Approximate values: calculated results with some random noise added.

If approximate r²SCAN+rVV10 with HSE06 band edges is used for the tetragonal HfO2 (001)/ScNbO4 (010) interface, the resulting conduction band offset Ec(HfO2) − Ec(ScNbO4) is about 1.32 eV.
When the Cu2HgSiSe4 (010)/Mg2Ge (111) interface is treated with approximate r²SCAN+rVV10 with HSE06 band edges, the conduction band offset Ec(Cu2HgSiSe4) − Ec(Mg2Ge) is -0.7 eV.
Q: What is the approximate r²SCAN+rVV10 with HSE06 band edges conduction band offset Ec(Ga2O3) − Ec(InTaO4) for R-3c Ga2O3(01-12) on P2/c InTaO4(010)? A: about 0.5 eV.
The approximate r²SCAN+rVV10 with HSE06 band edges data give the conduction band offset Ec(Si3Ge) − Ec(ZnAl2O4) for the Si3Ge (112) [diamond structure (110)]/ZnAl2O4 (110) interface as -1.55 eV.
For I222 Ag2BaSnS4(001) on F-43m YPtSb(110), the conduction band offset Ec(Ag2BaSnS4) − Ec(YPtSb) expected from approximate r²SCAN+rVV10 with HSE06 band edges is 0.0 eV.
For the Cu3AsS4 (110)/AlN (10-10) interface, we find the approximate r²SCAN+rVV10 with HSE06 band edges conduction band offset Ec(Cu3AsS4) − Ec(AlN) to be about -2.83 eV.
Using approximate r²SCAN+rVV10 with HSE06 band edges, we find that the conduction band offset Ec(Ge4As2Te7) − Ec(ZrO2) for R-3m Ge4As2Te7(0001) on Fm-3m ZrO2(111) is about -1.9 eV.
The conduction band offset Ec(As2Te3) − Ec(Ca2Al2O5) for C2/m As2Te3(100) on Ima2 Ca2Al2O5(110), according to approximate r²SCAN+rVV10 with HSE06 band edges, is about -4.45 eV.
The predicted conduction band offset Ec(ZnS) − Ec(InGaP2) for F-43m ZnS(110) on P-4m2 InGaP2(001) [zincblende (100)], using approximate r²SCAN+rVV10 with HSE06 band edges, is about 1.09 eV.
Approximate r²SCAN+rVV10 with HSE06 band edges conduction band offset Ec(PbSe) − Ec(GeO2) for the PbSe (100)/tetragonal GeO2 (100) interface: 0.61 eV.
Using approximate r²SCAN+rVV10 with HSE06 band edges, we find that the conduction band offset Ec(AlN) − Ec(V2O5) for the AlN (0001)A/V2O5 (001) interface is about 2.71 eV.
